Tl(0001)/B-terminated Mo2B(001) interface
functional: ML-r2SCAN+rVV10
remark: this method failed a lab check
work of separation: 1.54 J/m^2